Task: estimate the ML-DFT-HSE06 result for LaSb3Mo2O12 (No. 12).
Answer: predicted band gap 3.36 eV

Q: What does ML-DFT-r2SCAN give for Mg2PtAl3 (R-3m)?
A: The shear modulus is 59 GPa.

Task: estimate the ML-DFT-r2SCAN result for MgLa2Sb2 (No. 139).
Answer: shear modulus 29.7 GPa

Q: What does ML-DFT-r2SCAN give for amorphous Zr49Ti26Al25 oxide (remark: a learned potential made the glass)?
A: The static dielectric constant is 20.8.

Q: What does ML-DFT-r2SCAN give for Ni3Gd2 (No. 64)?
A: The plasma frequency is 2.64 eV.

Task: estimate the ML-r2SCAN+rVV10 result for amorphous aluminum lanthanum hafnium silicon oxide (La/(Al+La+Hf+Si) = 0.38, Hf/(Al+La+Hf+Si) = 0.14, Si/(Al+La+Hf+Si) = 0.1) (remark: a learned potential made the glass).
Answer: density 5.40 g/cm³

Task: estimate the ML-DFT-r2SCAN result for Zn3Rh2Y (No. 191).
Answer: predicted band gap 0.00 eV

Task: estimate the ML-DFT-HSE06 result for the point defect Si_Al in AlGa3Se4 (No. 186) (remark: further charges may be stable).
Answer: transition level above valence band (+1/0) 1.48 eV

Task: estimate the ML-DFT-HSE06 result for the point defect N_O in InSiO3 (No. 162) (remark: further charges may be stable).
Answer: transition level above valence band (0/-1) 1.96 eV

Task: estimate the ML-DFT-HSE06 result for TiAu8O24Se7 (No. 1).
Answer: predicted band gap 1.56 eV

Q: What does ML-DFT-r2SCAN give for Mo4InBaS10 (No. 9)?
A: The mean linear thermal expansion at 300 K is 9.2 ppm/K.

Task: estimate the ML-DFT-r2SCAN result for the (0 1 0) face of Nb3C (No. 31).
Answer: adsorption energy of CO by r2SCAN -3.14 eV